Estimates, from a fitted model

# ML-estimated elastic constant C11 [GPa]; ML-estimated Debye θ [K]; ML-estimated heat conductivity [W/(m K)]; ML-estimated volume modulus [GPa]; ML-estimated mean atomic volume [Å³]
Al₂Ge₄O₁₁: 132 433 9 56 13.25
bismuth monosulfide (BiS): 78 165 0.9 40.1 26.7
Al₀.₉₄Fe₀.₀₆: 145 509 43 85 16.39
PrDy₆Mn₆AlO₂₄: 309 516 2.6 199 11.36
W₀.₄₇Zr₀.₅₃C₀.₉₉: 562 615 27 293 11.44
Nb0.3Mo0.7 (Im-3m): 395 404 120 234 16.22
Ca₃N: 72 274 59 33.2 28.7
TmRu₄As₁₂: 227 355 3.0 136 17.84